Surrogate-model predictions for materials that may not exist:

ML-r2SCAN with HSE06 band edges predicts that N on O's site in K2TiO3 [Cmcm] (remark: further charges may be stable) has a (+1/0) charge transition level above the VBM of 1.3 eV.
ML-DFT (r2SCAN) gives HgY2Se3S [P1] (for T = 300 K) a lattice contribution to thermal conductivity in the isotopically pure limit of 1.2 W/m·K.
ML-r2SCAN+rVV10 gives the (110) face of Sb8S3 [Cmm2] a surface energy σ of 0.3 J m⁻².
ML-hybrid DFT (HSE06) gives Bi2P4PbCl2O9 [P-1] an ion-clamped dielectric constant of 3.9.
ML-DFT (r2SCAN) predicts that Na2CdGe2Bi2O9 [Pc] has an ion-clamped dielectric constant of 3.8.
ML-DFT (r2SCAN) predicts that BaMgF4 [Pnma] has a static k value of 11.
ML-DFT (r2SCAN) gives C9H8N4 [P42/n] an incompressibility of 9 GPa.
ML-HSE06 + SOC predicts that the GaAs1−xSbx (x = 0.625)/In0.1875Al0.8125As0.5625Sb0.4375 heterojunction (substrate: InP(001)) (remark: this method failed a lab check) has an electron barrier from GaAs0.375Sb0.625 into In0.1875Al0.8125As0.5625Sb0.4375 of 0.4 eV.
ML-hybrid DFT (HSE06) predicts that Cd3Mo2S9 [P21/m] (remark: without LO-TO splitting) has a highest-frequency Γ mode without LO–TO splitting of 515 cm^-1.
ML-DFT (r2SCAN) predicts that the (01-12) surface of Sr3Al2O6 [R-3] (from the bulk band edges) has an E_vac − E_VBM of 4.4 eV.
ML-HSE06 + SOC predicts that In0.25Al0.75N/Al0.5625Ga0.4375N on GaN(0001) (remark: this method failed a lab check) has an electron barrier from In0.25Al0.75N into Al0.5625Ga0.4375N of 0.6 eV.
ML-DFT (r2SCAN) gives Ag3SeI [R3] (remark: without LO-TO splitting) a highest-frequency Γ mode without LO–TO splitting of 166 cm^-1.
an ML model of the study of adsorption in HSE06 (starting from r2SCAN+rVV10's structures) predicts that the (001) face of Ti2NiB3 [Pmmm] has a ΔE_ads(CO) at the HSE06 level of -2.8 eV.
ML-DFT (r2SCAN) predicts that the (101) face of Cr3B [Pnma] has a vacuum work function of 4.3 eV.
ML-DFT (r2SCAN) predicts that Mn3As2 [Ibam] has an isotope-pure κph at T = 300 K, averaged over directions (BTE, r2SCAN) of 2.5 W/m·K.
ML-r2SCAN with HSE06 band edges predicts that a Pd substitutional on W in Ca3WO6 [R-3] (remark: further charges may be stable) has a (+1/0) charge transition level above the VBM of 1.3 eV.
an ML model of a dielectric-dependent hybrid + SOC predicts that the β-(InxGa1−x)2O3 (x = 0.25)/β-Al0.75In0.5Ga0.75O3 heterojunction (substrate: β-AlIn0.5Ga0.5O3(010)) (remark: this method failed a lab check) has an electron barrier from β-In0.5Ga1.5O3 into β-Al0.75In0.5Ga0.75O3 of 0.5 eV.
ML-r2SCAN+rVV10 predicts that I4mm Pb2ZrTiO6(110) [perovskite (100)] on Fm-3m Cs2TeCl6(110) (remark: this method failed a lab check) has an interfacial work of separation of 0.4 J m⁻².
ML-r2SCAN+rVV10 gives amorphous Ni83Sc17 oxide (remark: a learned potential made the glass) a ΔEf of -1.9 eV per atom.
ML-r2SCAN+rVV10 gives PrIrTe [F-43m] a formation enthalpy of -1.0 eV per atom.
ML-r2SCAN with HSE06 band edges gives CaMg2 on c-BN(110) (remark: this method failed a lab check) an n-type Schottky barrier height of 2.2 eV.
ML-r2SCAN+rVV10 predicts that Pm-3m ScF3(110) on a Cmcm HfSi2(010) substrate (remark: this method failed a lab check) has an interfacial work of separation of 1.5 J m⁻².
ML-r2SCAN on a learned potential's paths predicts that v_{Cu} migration in Cu2SiO4 [P4322] (ion charge: 2, path: the easiest) has a migration barrier of 1.1 eV.
ML-DFT (r2SCAN) predicts that NH4MnAs3S6 [R3] has an ion-clamped dielectric constant of 5.7.